Values estimated by a neural network (not simulated directly).

Sc5SnS4 (I4/m, tetragonal) / ML-GGA-PBEsol / G: 55 GPa